ML estimates (not first-principles results).

ML-r2SCAN with HSE06 band edges run on MoIr contact to Ga2AsP(110) (remark: this method failed a lab check) finished: electron barrier = 0.93 eV